Within ML-DFT (r2SCAN), orthorhombic GeIn2La2Sr in Cmcm is found to have an ε2 at 1.5 eV excluding the intraband (Drude) term of 19.1. orthorhombic CrS3Tb in Pnma (at 300 K) was studied in ML-DFT (r2SCAN), where its four-phonon percentage of the total scattering rate of heat-carrying phonons equals 6.8. tetragonal InIrRh2Sc4 in P-42m was studied in ML-DFT (r2SCAN), where its reflection dip wavelength λ_dip equals 471 nm. Within ML-hybrid DFT (HSE06), triclinic GaLaLi2O2S2 in P-1 is found to have a linear birefringence of 0.128.